To the reader: each result here is what a machine-learned model estimates the named functional would give, not a calculation or measurement. Some random noise has been added.

With exchange and correlation described by ML-predicted HSE06, the E_b for neutral defects (energy cost of separating the pair) for the Be_Ge-Ag_i associate in rutile GeO2 (P4_2/mnm) is 5.32 eV.
Our ML-predicted HSE06 estimate of the binding energy (positive if they attract) (between neutral defects) for Re on Zr's site next to Ru on Zr's site in monoclinic ZrO2 (P21/c) is about 1.2 eV.
In the case of a substitutional Ge atom at the plane of contact between a-Ta0.7Ga0.3O2.2 and Si(100) (remark: an idealized interface; a learned potential made the glass), the interfacial dopant segregation energy from ML-predicted r2SCAN is -0.3 eV.
According to ML-predicted r2SCAN, the segregation energy (energy change on moving the dopant from inside the semiconductor to its most stable interface site) for an extra Pt atom between lattice sites at the interface between Zr3Si2 and Ge(110) (remark: an idealized interface) equals about -2.6 eV.
For a system consisting of Li at an interstitial site complexed with Hf at an interstitial site in zinc-blende Si0.5Ge0.5 (ordered alloy), the ML-predicted HSE06 complex binding energy (positive means attraction) for neutral pair from neutral constituents is 0.5 eV.
The ML-predicted r2SCAN+rVV10 functional places the work of separation (relaxed, with the impurity staying on whichever surface gives the lower energy) for Os(0001) on CaF2(111) (fluorite structure) with an amount of H equivalent to 0.15 ML trapped beneath the film (remark: this method failed a lab check: a work of adhesion's change between two substrates) at about 0.6 J/m².
For the pairing energy (neutral pair from neutral constituents, > 0 is attractive) of the Zr–vacancy complex (Zr_Zn–V_O) in monoclinic IGZO (P2/m, No. 10, ordered alloy structure), ML-predicted HSE06 yields -0.25 eV.
Here the segregation energy for the Pd interstitial at the Si(110) face beneath a layer of HfRh3 (remark: an idealized interface) is given by ML-predicted r2SCAN as -1.62 eV.
Q: What is the ML-predicted HSE06 complex binding energy for neutral defects (positive if bound) for a pair made of Ti in an interstitial position and Ta in an interstitial position (Ti_i–Ta_i) in α-SnO (P4/nmm)? A: -0.6 eV.
The entry for the first-neighbour pair formed by the B adatom and the B adatom in monolayer MoTe2 records the ML-predicted HSE06 pair dissociation energy (energy needed to split the neutral pair into isolated neutral defects) as 0.12 eV.
For reference, the ML-predicted r2SCAN best-site segregation energy for the O interstitial at an interface site in the Li/Si(111) stack (remark: an idealized interface) is -2.4 eV.
The ML-predicted HSE06 data give the Eb for neutral defects (positive = bound) for a H–Au defect pair (H_i–Au_i) in wurtzite BeO as about 4.2 eV.
